These calculated values have been blurred a little, so none is exact

| Compound | Space group | System | Theory | Remark | Result |
|---|---|---|---|---|---|
| 4H-SiC | - | N substituting for C and the N_C substitutional defect on neighbouring sites | approximate HSE06 | - | binding energy (positive if they attract) (Fermi level at the valence band's top) -0.6 eV |
| HfO2 | Pca21 | H_i defect next to one Y atom in place of a host Hf atom | approximate HSE06 | - | 0/-2 level relative to the VBM 3.68 eV |
| α-Al2O3 | - | Si_Al-Ti_Al pair | approximate HSE06 | - | complex binding energy for total charge +1 0.7 eV |
| tetragonal ZrO2 | - | La on Zr moving with a neighbouring V_Zr carrying total charge -5 | approximate r2SCAN | r2SCAN's barrier changed by -3.96 eV from the smaller supercell to the larger, so it may not be converged in the cell's size; With this defect the whole of the smaller supercell can distort from the tetragonal structure, and fall in r2SCAN by 1.0 eV; The lowest form's or the saddle's largest moves, in the smaller cell and then in HSE06, add up to over 0.8 Å, so HSE06's value is less sure | long-range migration barrier (in all three dimensions) 2.95 eV |